Machine-learning estimates, not calculations

ML-predicted r2SCAN+rVV10 run on Pm-3m PrCd(100) on Pm-3m Sc3InN(100) finished: work of separation = 1.94 J/m²
ML-predicted r2SCAN+rVV10 run on NiTe₂ (0001) covered by LaRh (010) finished: work of separation = 1.43 J/m²
ML-predicted r2SCAN+rVV10 run on Pnma SrZrO3(101) on Fm-3m RbH(100) finished: work of separation = 1.58 J/m²
ML-predicted r2SCAN+rVV10 run on R-3c Ti2O3(0001) on Fm-3m ScS(100) finished: work of separation = 1.19 J/m²